Estimates, from a fitted model

# ML-estimated fundamental gap [eV]; ML-estimated formation enthalpy [eV/atom]
CsAg0.99Rb0.01Cl2 4.10, -1.48
MnRbI 3.27, -0.95
P4₂/mnm Sn₀.₈₈Mg₀.₁₂O₂ 4.00, -2.05
Bi₁₂Sn₀.₉₅Zr₀.₀₅O₂₀ 3.08, -1.33
MoCrPb2O8 2.60, -1.69
BaAlMo₂F₄ 1.51, -2.48
CsNb2Se6 0.89, -0.94
SrCdP₂O₇ 5.28, -2.65
Pnma HoFe₀.₇Cr₀.₃O₃ 1.92, -2.95
Tb₂Pr₂ZnCl₂O₆ 4.40, -3.35
Cu0.9Cd0.1O 1.35, -0.79
Gd₀.₆₃Dy₀.₃₇VO₄ 3.60, -3.15
RbGaAs₂O₇ 4.67, -1.78
LiCaBS3 3.64, -1.41
Eu₂Te₂Se₇ 0.94, -0.89
Sm₂MnCuO₆ 1.24, -2.72